Machine-learning estimates, not calculations

When the Li_{Hf}–F_{O} complex in HZO in Pc (alloy in an ordered configuration) is calculated with ML-predicted HSE06 (remark: shallow levels aren't counted), the transition level ε(0/−2) measured from the VBM is 1.43 eV.

When the vanadium interstitial paired with the F interstitial in cubic diamond (carbon) is calculated with estimated HSE06 (remark: shallow levels aren't counted), the transition level ε(+1/0) measured from the VBM is 2.97 eV.

We ran surrogate HSE06 on the V_{Ge}–Fe_{Ge} complex in rutile germanium dioxide in P42/mnm (remark: shallow levels aren't counted) and found that its transition level ε(−2/−3) measured from the VBM is 1.99 eV.

We ran estimated HSE06 on the Zn_{Al}–Cl_{N} complex in aluminum nitride (remark: shallow levels aren't counted) and found that its transition level ε(+1/−1) measured from the VBM is 5.24 eV.

We ran ML-HSE06 on the Sc_{Zr}–N_{O} complex in zircon (ZrSiO4) (remark: shallow levels aren't counted) and found that its transition level ε(−1/−2) measured from the VBM is 3.06 eV.

When the Li_{i}–Bi_{Ge} complex in germanium is calculated with ML-estimated HSE06 (remark: shallow levels aren't counted), the transition level ε(+2/0) measured from the VBM is 0.58 eV.

We ran surrogate HSE06 on Fe on Ga's site next to Ga on As's site in zinc-blende GaAs in F-43m (remark: shallow levels aren't counted) and found that its acceptor ionization energy (0/−1) is 0.5 eV.

We ran ML-estimated HSE06 on the Fe_{i}–Sr_{Hf} complex in baddeleyite-type hafnium oxide (remark: shallow levels aren't counted) and found that its transition level ε(+3/+2) measured from the VBM is 0.18 eV.

When the V_{O}–Ba_{Al} complex in rhombohedral perovskite lanthanum aluminate is calculated with surrogate HSE06 (remark: shallow levels aren't counted), the transition level ε(+3/+2) measured from the VBM is 0.81 eV.

When the Na_{i}–Ti_{C} complex in 3C-silicon carbide in F-43m is calculated with surrogate HSE06 (remark: shallow levels aren't counted), the transition level ε(+3/+2) measured from the VBM is 0.11 eV.

When the Cl_{i}–Mg_{Ga} complex in beta-gallium oxide in C2/m is calculated with surrogate HSE06 (remark: shallow levels aren't counted), the transition level ε(+1/0) measured from the VBM is 0.58 eV.

When the N_{O}–Ga_{O} complex in sinoite (disilicon dinitride oxide) is calculated with ML-HSE06 (remark: shallow levels aren't counted), the transition level ε(−3/−4) measured from the VBM is 6.23 eV.

We ran ML-predicted HSE06 on interstitial Cu next to interstitial Ni in cubic Sc2O3 in Ia-3 (remark: shallow levels aren't counted) and found that its transition level ε(+5/+4) measured from the VBM is 0.36 eV.

We ran ML-HSE06 on the O_{i}–Li_{i} complex in α-quartz silica in P3221 (remark: shallow levels aren't counted) and found that its acceptor ionization energy (0/−1) is 3.18 eV.

When the Sn_{W}–Si_{W} complex in 2H-tungsten diselenide in P63/mmc is calculated with surrogate HSE06 (remark: shallow levels aren't counted), the transition level ε(−2/−3) measured from the VBM is 1.3 eV.

We ran estimated HSE06 on the B_{i}–Fe_{B} complex in hexagonal boron nitride (remark: shallow levels aren't counted) and found that its acceptor ionization energy (0/−1) is 4.74 eV.

We ran estimated HSE06 on the Zr_{Hf}–Ge_{Hf} complex in hafnium silicate in I41/amd (remark: shallow levels aren't counted) and found that its transition level ε(+1/0) measured from the VBM is 0.33 eV.

When the Mn_{i}–Mn_{i} complex in alpha-alumina is calculated with ML-predicted HSE06 (remark: shallow levels aren't counted), the transition level ε(+4/+3) measured from the VBM is 2.53 eV.

We ran ML-estimated HSE06 on the O_{i}–Co_{i} complex in silicon (remark: shallow levels aren't counted) and found that its transition level ε(+1/0) measured from the VBM is 1.11 eV.

When the V_{P}–W_{In} complex in indium phosphide is calculated with surrogate HSE06 (remark: shallow levels aren't counted), the transition level ε(+1/0) measured from the VBM is 0.91 eV.

We ran ML-estimated HSE06 on the N_{O}–Ca_{In} complex in bixbyite indium oxide in Ia-3 (remark: shallow levels aren't counted) and found that its transition level ε(+3/+2) measured from the VBM is 1.23 eV.

When the Hf_{Ca}–C_{F} complex in fluorite calcium fluoride is calculated with ML-estimated HSE06 (remark: shallow levels aren't counted), the transition level ε(+1/0) measured from the VBM is 5.39 eV.

When the Fe_{i}–Be_{Sn} complex in rutile tin dioxide in P42/mnm is calculated with ML-predicted HSE06 (remark: shallow levels aren't counted), the transition level ε(+2/+1) measured from the VBM is 0.49 eV.

When the Hf_{W}–Cl_{S} complex in tungstenite (tungsten disulfide) in P63/mmc is calculated with ML-predicted HSE06 (remark: shallow levels aren't counted), the acceptor ionization energy (0/−1) is 0.1 eV.